# Output of a DFT surrogate for possibly hypothetical materials (not calculations)

Crystal  Theory  Remark  Hole barrier from the first layer into the second [eV]
β-Al$_{1.25}$In$_{0.25}$Ga$_{0.5}$O$_{3}$/β-(Al$_{x}$Ga$_{1-x}$)$_{2}$O$_{3}$ (x = 0.125), strained to β-Al$_{0.5}$Ga$_{1.5}$O$_{3}$ (010)  an ML model of a dielectric-dependent hybrid with spin–orbit coupling  this method failed a lab check  -0.2
silver tantalate/potassium tantalate, strained to La$_{0.5}$Y$_{0.5}$Al$_{0.25}$Sc$_{0.75}$O$_{3}$ (001)  an ML model of a dielectric-dependent hybrid with spin–orbit coupling  this method failed a lab check  0.7